Estimated by a model fitted to DFT

GeO2 [P42/mnm], As migration by the interstitial mechanism, rutile, charge +5 / ML-DFT (r2SCAN) / migration barrier 1.17 eV